Throughout this document, values are a machine-learned model's estimates of what the named functional would produce, not calculations or measurements. Some random noise has been added.

The surrogate HSE06 value of the association energy (energy released on pairing) for neutral defects for the Sr_Ga–Oᵢ center in GaSb-I is 1.46 eV.
With the surrogate HSE06 functional, the association energy for neutral defects (energy cost of separating the pair) for As on the Si site adjacent to Sn on the Si site (As_Si–Sn_Si) in zincblende SiC works out to 0.77 eV.
The segregation energy (final minus initial energy as the dopant leaves the semiconductor interior for the best interface site) that surrogate r2SCAN assigns to bismuth on a host lattice site at the Si (100) face beneath a layer of Rh₂Ge (remark: an idealized interface) is -1.3 eV.
Modelling the C(S)–W(i) complex in 2H-MoS2 with surrogate HSE06, one finds that the binding energy (positive if they attract) (between neutral defects) is 3.2 eV.
For the Tl (0001)/polar orthorhombic hafnia-type HfO₂ (210) junction incorporating 5.3 atoms/nm² of oxygen (remark: not checked against measurements), the work of separation after relaxation at the surrogate r2SCAN level of theory is 1.14 J m-2.
The table lists the surrogate r2SCAN segregation energy for the TaGe₂/Ge (110) heterointerface hosting the magnesium-on-Ge substitution (remark: an idealized interface) as -1.68 eV.
Within surrogate r2SCAN+rVV10, the film-substrate work of separation (including relaxation, with the impurity remaining on the surface where it is more stable) for SrMoO₄ (001) covered first with oxygen at 5.7 atoms per nm² and then with Zn (0001) (remark: this method failed a lab check: a work of adhesion's change between two substrates) comes to about 0.90 J m-2.
Surrogate HSE06 | silicon-I containing the tantalum interstitial attached to the TeV complex (remark: all defects neutral) | incremental interstitial binding energy | about 3.0 eV
Note on Ag (001) deposited over an amount of boron equivalent to 1/4 ML on tetragonal zirconia-type ZrO₂ (101) (remark: not checked against measurements): separation energy per unit area (after relaxation, impurity kept on the side that minimizes the energy) with surrogate r2SCAN is 0.5 J m-2.
The surrogate HSE06 association energy for neutral defects (energy released on pairing) for a nearest-neighbor W_Y–Ba_Y pair in C-type yttrium(III) oxide is 1.9 eV.
Surrogate r2SCAN predicts the interfacial work of separation (both surfaces relaxed, impurity retained by the one that binds it more strongly) for the Ni (111)/baddeleyite-type ZrO₂ (001) interface with an amount of oxygen equivalent to 1/2 ML (remark: not checked against measurements) to be 0.5 J m-2.
